Surrogate-model predictions

[surrogate HSE06] α-quartz SiO2, nearest-neighbor pair of a potassium interstitial and niobium replacing a silicon atom: complex binding energy for total charge -1 = 1.45 eV